# Neural-network predictions for known or invented materials (not first-principles results)

Crystal  Space group  Method  Lowest free-carrier plasma energy [eV]
rhombohedral ZrNb2InB8  R-3m, rhombohedral  ML-r²SCAN  3.57